According to ML-r2SCAN, Au3Sc2Ba2 in P222, No. 16 has an interconnect figure of merit ρλ of 38.0 ×10⁻¹⁶ Ω m².
According to ML-r2SCAN, Ni2Cu6Al9Ti6As in P4/mbm, No. 127 has an interconnect figure of merit ρλ of 25.6 ×10⁻¹⁶ Ω m².
According to ML-r2SCAN, Pd7Sc3Si4 in C2/m, No. 12 has an interconnect figure of merit ρλ of 20.8 ×10⁻¹⁶ Ω m².
At the ML-r2SCAN level, Ca10Ti5Al3Ga2N5 in P-3m1 shows an interconnect figure of merit ρλ of 38.9 ×10⁻¹⁶ Ω m².
At the ML-r2SCAN level, Sn6MgSr in Amm2, No. 38 shows an interconnect figure of merit ρλ of 19.7 ×10⁻¹⁶ Ω m².
According to ML-r2SCAN, Ga2MgSr4 in R-3m, No. 166 has an interconnect figure of merit ρλ of 36.4 ×10⁻¹⁶ Ω m².
At the ML-r2SCAN level, Zn2Nb3N in P4132, No. 213 shows an interconnect figure of merit ρλ of 47.2 ×10⁻¹⁶ Ω m².
At the ML-r2SCAN level, Hf6Ni3Nd2 in C2/c, No. 15 shows an interconnect figure of merit ρλ of 23.3 ×10⁻¹⁶ Ω m².